Machine-learning estimates, not calculations

## cubic LaSe(100) on an orthorhombic TaB(001) substrate
surrogate r2SCAN+rVV10 results
ideal work of separation (W_sep): 2.6 J m⁻²

## orthorhombic BaSiN2(010) on a monoclinic LaTaO4(100) substrate
surrogate r2SCAN+rVV10 results
ideal work of separation (W_sep): 0.84 J m⁻²

## tetragonal CdSnP2(100) on a cubic BaSnO3(100) substrate
surrogate r2SCAN+rVV10 results
ideal work of separation (W_sep): 1.01 J m⁻²

## Fm-3m ZrB12(111) on Pm-3m MgAu(111)
surrogate r2SCAN+rVV10 results
ideal work of separation (W_sep): 2.64 J m⁻²